crystal  space group  method  interband ε_2 at 1 eV
Cd4PdSb  P4/mmm  ML-r2SCAN  29.0